Estimated by a model fitted to DFT

theta-Al2O3, W_Al-Zn_Al complex / ML-estimated HSE06 (remark: shallow levels aren't counted) / (+1/0) level measured from the valence band maximum: 3.26 eV
wurtzite GaN in P63mc, nearest-neighbor pair of Ta replacing a Ga atom and P at a Ga site / ML-predicted HSE06 / energy released by the reaction P_Ga(+2) + Ta_Ga(0) → P_Ga–Ta_Ga(+2): 0.43 eV
monoclinic ZrO2, La-on-Zr substitution next to Cd substituting for Zr / surrogate HSE06 / energy released by the reaction Cd_Zr(+1) + La_Zr(0) → Cd_Zr–La_Zr(+1): 0.93 eV
2H-AlN, Sr at an Al site beside C in place of one N atom / ML-predicted HSE06 / energy released by the reaction C_N(+1) + Sr_Al(+1) → C_N–Sr_Al(+2): 2.07 eV
zinc-blende ZnSe, O on Se's site next to interstitial Cr / ML-HSE06 (remark: shallow levels aren't counted) / energy of the +2/+1 transition below the conduction band bottom: 1.88 eV
alpha-quartz SiO2 in P3221, S_O substitution beside Hf in place of one Si atom / surrogate HSE06 / stabilization energy of the pair in Hf_Si(0) + S_O(+2) + 2 h⁺ → Hf_Si–S_O(+4): 2.55 eV
4H-SiC, nearest-neighbor pair of substitutional F on the Si sublattice and As at a C site / estimated HSE06 / pair binding energy for a Fermi level at mid-gap: 1.56 eV
zircon-type HfSiO4, V_Hf vacancy paired with a missing oxygen atom / surrogate HSE06 / binding energy (positive if they attract) (v_Hf(-4) + v_O(+2) → v_Hf–v_O(-2)): 3.71 eV
CoSi2, vacancy-mediated Pt_Si (V_Si partner), fluorite-type / surrogate r2SCAN / hopping barrier for long-range diffusion: 2.07 eV
InGaAs2 in P-4m2, interstitial Au diffusion, ordered zinc-blende, charge -1 / ML-estimated r2SCAN / migration barrier: 0.53 eV
diamond-cubic Ge, Li on the Ge sublattice in the first coordination shell of substitutional P on the Ge site / surrogate HSE06 (remark: shallow levels aren't counted) / transition level for 0/-2 relative to the VBM: 0.3 eV
cubic Y2O3, Mn on Y's site next to W on Y's site / ML-predicted HSE06 / energy lowering upon pairing, Mn_Y(0) + W_Y(+3) → Mn_Y–W_Y(+3): 0.52 eV